Surrogate-model predictions

* ferroelectric orthorhombic HfO2, N_i–Lu_Hf pair: ML-estimated HSE06 (remark: shallow levels aren't counted) transition level above valence band (0/-1) 2.77 eV
* 4H-SiC, N_C–In_C pair: ML-estimated HSE06 (remark: shallow levels aren't counted) transition level below conduction band (+1/0) 1.99 eV